Machine-learning estimates, not calculations

## SiC (F-43m), migration of interstitial Au, 3C, charge -1
estimated HSE06 results
migration barrier: 2.03 eV